PuCuAg2O6 (space group P-1) by ML-r2SCAN shifted to the HSE06 gap => RI (long-wavelength limit) 3.1
C12H20I2S2O2Mn (space group P2_1, no. 4) by ML-r2SCAN+rVV10 shifted to the HSE06 gap => RI (long-wavelength limit) 1.7
YSnRhS4 (space group P-1, no. 2) by ML-r2SCAN+rVV10 shifted to the HSE06 gap => RI (long-wavelength limit) 3.2
Zr5H27C23N3O11 (space group C2/c, no. 15) by ML-r2SCAN+rVV10 shifted to the HSE06 gap => RI (long-wavelength limit) 1.8